Approximate values from a learned model for known or invented materials (not first-principles results).

## LaSn2As in P4/mmm
ML-r2SCAN+rVV10 results
ħω_p: 6.84 eV

## Ti6PtS9N3 in P1
ML-DFT (r2SCAN) results
ħω_p: 1.45 eV

## Ca7Hg3Rh in Cc
ML-DFT (r2SCAN) results
ħω_p: 2.19 eV

## Zn2In in Cmc2_1
ML-DFT (r2SCAN) results
ħω_p: 8.00 eV

## CaMgRu4C4 in Ibca
ML-DFT (r2SCAN) results
ħω_p: 2.82 eV

## Sc6Ru5Ni in I-42d
ML-DFT (r2SCAN) results
ħω_p: 5.19 eV

## La3Cu11 in Immm
ML-DFT (r2SCAN) results
ħω_p: 3.42 eV

## CaPd2Sn in R-3m
ML-DFT (r2SCAN) results
ħω_p: 6.38 eV